Output of a DFT surrogate for known or invented materials:

With ML-r2SCAN, we obtain for Pd8GeS7 in P1 a bulk modulus B0 of 113 GPa.